Crystal	Space group	Theory	Remark	Result
La(111) on HfGeO4(001) (scheelite structure)	-	ML-r2SCAN+rVV10	this method failed a lab check	work of interfacial separation per unit area 2.41 J/m^2
cubic Ba₂SrMoSe₆	I4̄3d	ML-HSE06 hybrid DFT	-	ε∞ 9.4
MgS₀.₃₁₂₅Te₀.₆₈₇₅–Hg₀.₅Mg₀.₅S₀.₂₅Te₀.₇₅ heterointerface (substrate: ZnTe(110))	-	ML-HSE06 with spin–orbit coupling	this method failed a lab check	conduction band offset (Hg₀.₅Mg₀.₅S₀.₂₅Te₀.₇₅ relative to MgS₀.₃₁₂₅Te₀.₆₈₇₅) -1.04 eV
Si₀.₄₆₈₇₅Ge₀.₅₃₁₂₅–germanium heterointerface (substrate: GaAs(001))	-	ML-HSE06 with spin–orbit coupling	this method failed a lab check	valence band offset (Si₀.₄₆₈₇₅Ge₀.₅₃₁₂₅ relative to Ge) -0.33 eV
monoclinic Sc₃PtIn	C2/m	ML-r2SCAN meta-GGA	-	Drude plasma frequency 2.26 eV
CaAlGe	P-6m2	ML-r2SCAN meta-GGA	-	ρ(300 K) 56 μΩ cm
pentatungsten trisilicide on a silicon(110) substrate	-	ML-r2SCAN with HSE06 band edges	this method failed a lab check	Schottky barrier to the conduction band 0.54 eV
barium hexafluorosilicate (112̄0) covered by nickel carbide (011̄2)	-	ML-r2SCAN+rVV10 with HSE06 band edges	this method failed a lab check	Schottky barrier to the conduction band 3.81 eV